These calculated values have been blurred a little, so none is exact

Calculations on Al on Hf's site next to Sn on Hf's site in monoclinic HfO2 (P21/c) with approximate HSE06 (remark: the host may rearrange around Al_Hf–Sn_Hf(+1); the host may rearrange around Al_Hf(+1)) yield a binding energy Eb for Fermi level at the host's own trapped hole's level (positive = bound) of -0.11 eV. Calculations on a F-on-C substitution adjacent to a vanadium-on-Si substitution in 4H-SiC with approximate HSE06 yield a binding energy Eb for EF at midgap (positive = bound) of 1.47 eV. Calculations on a Cd-on-Ga substitution adjacent to H at an interstitial site in hexagonal GaN with approximate HSE06 yield a binding energy Eb for neutral pair from neutral constituents (positive = bound) of 3.57 eV.